Output of a DFT surrogate for known or invented materials:

With ML-DFT (r2SCAN), we obtain for Sr2U2Zn3Ni2Se3 (space group Cmcm) an electron spin polarisation at εF of 40 %.